Machine-learning estimates for possibly hypothetical materials (not first-principles results)

We ran ML-r²SCAN with HSE06 band edges on a N(Se) center in Ba1 Co1 Cu2 Se4 in No. 152 (remark: further charges may be stable) and found that its (0/−) charge transition level above the VBM is 0.30 eV.
We ran ML-r²SCAN+rVV10 on B-ended aluminium diboride-structured ScB2(11−21) covered by CuAu(101) (remark: this method failed a lab check) and found that its interfacial work of separation is 3.03 J m-2.
When rhombohedral trifluoride-structured AlF3(11−20) covered by Ga(010) is calculated with ML-r²SCAN+rVV10 with HSE06 band edges, the n-type SBH is 2.17 eV.
We ran ML-r²SCAN+rVV10 with HSE06 band edges on 1L α-In2Se3 (octahedral In down) in contact with NbC(100) (remark: this method failed a lab check) and found that its n-type SBH is -0.53 eV.
When a (110) slab of Mg1 O6 Pa2 in No. 136 (from the bulk band edges) is calculated with ML-HSE06, the ionisation energy is 7.98 eV.
We ran ML-r²SCAN+rVV10 with HSE06 band edges on BaCl2(010) (Pnnm) contacted by VB(010) (remark: this method failed a lab check) and found that its n-type SBH is 1.52 eV.
When B4 In1 La3 O12 in No. 14 is calculated with ML-HSE06, the ion-clamped dielectric constant is 3.41.
We ran ML-r²SCAN+rVV10 on Si0.56S0.44 glass (remark: a learned potential made the glass) and found that its material density is 2.18 g/cc.
When Ba1 Br6 Pa1 in No. 10 is calculated with ML-r²SCAN+rVV10, the electron effective mass is 17.1 mₑ.
When S0.49As0.29Si0.13Ge0.09 glass is calculated with ML-r²SCAN+D3 (remark: a learned potential made the glass), the predicted electronic gap not counting tail states is 2.03 eV.
We ran ML-r²SCAN+rVV10 with HSE06 band edges on Te on O's site in HgCd2Te2O in Cmc21 (in the growth that favours it most) (remark: further charges may be stable) and found that its formation energy with the Fermi level at midgap is 1.17 eV.
When As0.44Se0.39Te0.17 glass is calculated with ML-r²SCAN with HSE06's shift (remark: a learned potential made the glass; this method failed a lab check), the predicted Tauc-plot optical bandgap is 1.14 eV.